Surrogate-model predictions

HfO2 (hafnium oxide) (#29), Nb_Hf–Sc_Hf pair | ML-estimated HSE06 | Eb for Fermi energy at the conduction band edge (isolated defects minus complex): -0.5 eV
alpha-Al2O3 (R-3c), La on Al's site next to interstitial F | ML-predicted HSE06 | Eb for La_Al (q = 0) + F_i (q = 0) -> (La_Al–F_i) (q = 0) (isolated defects minus complex): 0.81 eV
4H-silicon carbide, gallium dopant on a silicon site next to a vanadium dopant on a silicon site | surrogate HSE06 | Eb for Ga_Si (q = -1) + vanadium_Si (q = 0) -> (Ga_Si–vanadium_Si) (q = -1) (isolated defects minus complex): 0.13 eV
alpha-quartz SiO2 (P3221), Y on Si's site next to interstitial O | estimated HSE06 | Eb for Y_Si (q = 0) + O_i (q = 0) -> (Y_Si–O_i) (q = 0) (isolated defects minus complex): 1.9 eV